Surrogate-model predictions

I4/mcm Cr5B3(112) on Pnma ThS2(001) / ML-r2SCAN+rVV10 (remark: this method failed a lab check: work of separation) / interfacial work of separation: 2.6 J m⁻²
P63/mmc Pt2B(0001) on I4/mmm WSi2(101) / ML-r2SCAN+rVV10 / interfacial work of separation: 3.9 J m⁻²